Estimates from a network trained on simulations for possibly hypothetical materials (not calculations).

With ML-r2SCAN+rVV10, we obtain for amorphous Sb13Si19Se68 (remark: a learned potential made the glass) a density of 4.00 g/cm³.